ML-r2SCAN and HSE06 predicts that Ba3ZnRuIrO9 [P-3m1] has a total intensity of the IR-active modes of 15484 km/mol.

ML-r2SCAN predicts that ordered Ti₀.₅Hf₁.₅Se [P1̄, triclinic] has a ρ_calc of 10.3 g/cc.

ML-r2SCAN+rVV10 gives Bi₂FeTe₅ [I4/mmm, tetragonal] an interband imaginary permittivity ε″ at 3 eV of 14.7.

ML-r2SCAN+rVV10 with HSE06 band edges predicts that the strontium hydride bromide (001) (P4/nmm)/cadmium fluoride (111) (Fm3̄m) heterointerface has a CBM of SrHBr relative to CdF₂ of 2.28 eV.